Values estimated by a neural network for materials that may not exist (not first-principles results).

[ML-r²SCAN on a learned potential's paths] CsAuI4O12 (P-1), Au migration by the vacancy mechanism, charge: 2, path: the easiest: migration barrier = 1.69 eV
[ML-r²SCAN] Mg-Al-Sn compound Mg₃Al₄Sn₄ (C2/m): predicted band-gap energy = 0.00 eV
[ML-r²SCAN+rVV10 with HSE06 band edges] Hf(0001) on LiF(001) (rock salt structure): E_c − E_F at the interface = 4.86 eV
[ML-r²SCAN] amorphous Hf55Lu40Si5 oxynitride with 11% N (remark: a learned potential made the glass): zero-frequency dielectric constant = 17.8
[ML-r²SCAN+U] K₄Mn₂PdF₁₂ (potassium manganese palladium fluoride) (I4₁/amd), temperature: 300 K: lattice thermal conductivity κ_l in the absence of isotopic disorder = 0.87 W/(m K)
[ML-r²SCAN with HSE06's shift] glassy (GeO₂)₀.₇₁₈(Al₂O₃)₀.₁₇₆(ZnO)₀.₁₀₆ (remark: a learned potential made the glass; this method failed a lab check): predicted Tauc bandgap E_g = 4.28 eV
[ML-r²SCAN+rVV10] Tl(0001) on ZnF2(110) (rutile structure) (remark: this method failed a lab check): interfacial work of separation = 0.50 J/m2
[ML-r²SCAN+rVV10] amorphous Zr83La11Mg6 oxide (remark: a learned potential made the glass): volumetric mass density = 5.51 g/cm3
[ML-r²SCAN+rVV10] Sb (elemental antimony) (R3̄m), dilute Mn impurity: impurity solution energy relative to its pure element = 0.63 eV
[ML-r²SCAN+rVV10 with HSE06 band edges] P4/nmm strontium hydride bromide (001)/P3̄m1 Ge₂As₂Te₅ (0001): VBM of the film relative to the substrate = -2.23 eV
[ML-r²SCAN, quasi-harmonic to first order] Bi₆SbF₂₁ (R3c): mean linear thermal expansion coefficient at 300 K from r2SCAN = 21.7 ×10⁻⁶ K⁻¹
[ML-r²SCAN+rVV10 with HSE06 band edges] P4̄m2 InGaAs₂ (100) [zincblende (110)]/Fm3̄m beryllium carbide (111): VBM of the film relative to the substrate = -0.14 eV
[ML-r²SCAN+rVV10 with HSE06 band edges] bismuth (0001) deposited on Sr-terminated orthorhombic perovskite-type strontium hafnate (101): E_c − E_F at the interface = 3.53 eV
[ML-r²SCAN] Hg-Co-Ir compound Hg₃Co₂Ir (P4/mmm), neutral Co-site vacancy, Co-rich chemical potentials: defect formation enthalpy ΔH_f = 0.05 eV
[ML-r²SCAN] Dy₃HfP₄ (dysprosium hafnium phosphide) (Cmmm): bulk elastic modulus = 107 GPa
[an ML model of a dielectric-dependent hybrid + SOC] KₓAg₁₋ₓSbO₃ (x = 0.5)/lanthanum gallate heterojunction on BiAl₀.₇₅Ga₀.₂₅O₃(001) (remark: this method failed a lab check): CBM of the second layer relative to the first layer = 3.89 eV
[ML-r²SCAN+rVV10] RbLiInBr3 (P21/m): electron effective mass m* = 0.85 m_0
[ML-r²SCAN] glassy (ZrO₂)₀.₅₄₆(SiO₂)₀.₂₈₄(Ta₂O₅)₀.₀₉₃(TiO₂)₀.₀₇₇ (remark: a learned potential made the glass): zero-frequency dielectric constant = 15.4
[ML-r²SCAN] K₄PbU₃O₁₂ (potassium lead uranium oxide) (Im3̄m), (110) surface plane: surface energy per unit area = 0.71 J/m2
[ML-HSE] Sr₂BiScO₆ (strontium bismuth scandium oxide) (P2₁/c): predicted band-gap energy = 3.74 eV
[ML-HSE] andalusite (Al₂SiO₅), substitutional Mg on the Al site (remark: further charges may be stable): acceptor ionization energy (0/−) = 1.14 eV
[ML-GGA-PBEsol] CsTl₈Br (cesium thallium bromide) (R3m): room-temperature resistivity = 85 uOhm cm
[ML-HSE06 + SOC] InₓGa₁₋ₓAs (x = 0.375)/GaAs₁₋ₓPₓ (x = 0.5625) heterojunction on GaSb(110) (remark: this method failed a lab check): CBM of the second layer relative to the first layer = 0.26 eV
[ML-r²SCAN] Ba₂Pt₄AuAs₃ (barium platinum gold arsenide) (P4̄m2): plasma energy = 3.93 eV